Predictions of a model fitted to DFT for possibly hypothetical materials

When a (010)-oriented Li2Si(OH)6 surface (space group P21/c, #14) (from the bulk band edges) is calculated with ML-HSE06 hybrid DFT, the E_vac − E_VBM is 7.4 eV.